Surrogate-model predictions

surrogate r2SCAN+rVV10 gives cubic YPd3(100) on top of B2 TiTc(100) a work of separation of 4.17 J/m².